Estimated by a model fitted to DFT

With estimated r2SCAN+rVV10, we obtain for indium sulfide (001) on Cu3VS4 (100) a work of separation W_sep of 0.9 J/m2.